compound  space group  functional  CB spin-splitting coefficient α [eV Å]
Tl4GeSe4  C2/c, No. 15  ML-r2SCAN + spin-orbit coupling  0.0000
SrSb2S4  P-4n2, No. 118  ML-r2SCAN + spin-orbit coupling  0.1753
C11H10Tl2S5  P-1, No. 2  ML-r2SCAN + spin-orbit coupling  0.0000
Ag2HgSiS4  I-4, No. 82  ML-r2SCAN + spin-orbit coupling  0.0792
Na2LiAlBi2  Ibam  ML-r2SCAN + spin-orbit coupling  0.0000
CsRb4Cl5  Immm  ML-r2SCAN + spin-orbit coupling  0.0000
Ba6SiGeO10  I4/mcm  ML-r2SCAN + spin-orbit coupling  0.0000
ordered Ga0.25Al0.75P  P21/c, No. 14  ML-r2SCAN + spin-orbit coupling  0.0000